Within ML-r2SCAN meta-GGA, LaPtAg (P6̄m2, No. 187) is found to have a max. plasma freq. of 4.22 eV. A neutral iridium vacancy (V_Ir) in IrAu (Pmma, No. 51) (iridium chemical potential at its upper limit) was studied in ML-r2SCAN meta-GGA, where its change in net magnetic moment equals 0.00 Bohr magnetons. Ag16Se7 (I-43m) was studied in ML-r2SCAN meta-GGA, where its longitudinal sound velocity vL equals 3.20 km/s. A neutral germanium vacancy (V_Ge) in ZnGeO₃ (R3̄, No. 148) (germanium chemical potential at its upper limit) was studied in ML-r2SCAN meta-GGA, where its change in net magnetic moment equals 0.00 Bohr magnetons. Mg₈PdPt₂ (Cm, No. 8) was studied in ML-r2SCAN meta-GGA, where its electrical resistivity times electron MFP equals 13.7 ×10⁻¹⁶ Ω m². Within ML-r2SCAN meta-GGA, TiVMn₂As₄ (Pm, No. 6) is found to have a visible light transmission (VLT) through a 10 nm film of 26.1 %. N₁₂H₁₆S₂ (Pc, No. 7) was studied in ML-r²SCAN + SOC, where its hole-band spin splitting equals 0.05 meV. Sc₂AgSn (I4/mmm, No. 139) was studied in ML-r2SCAN meta-GGA, where its second-order elastic constant C66 equals 57.9 GPa. In0.9375Ga0.0625As/In0.3125Al0.6875As0.625Sb0.375 on InP(001) was studied in ML-HSE06 + SOC, where its predicted Eg(first layer) equals 0.330 eV. In₃Sn₃Ir₂Pt (I4/mmm, No. 139) was studied in ML-r2SCAN meta-GGA, where its bare intraband plasma frequency ħω_p equals 4.44 eV. A neutral yttrium vacancy (Vac_Y) in pyrochlore Y₂V₂O₇ (yttrium chemical potential at its upper limit) was studied in ML-r²SCAN+U, where its change in net magnetic moment equals -3.55 Bohr magnetons. Within ML-r2SCAN meta-GGA, Cs3ThF7 (Cm) is found to have an energy offset between the first and second valence bands of 0.004 eV.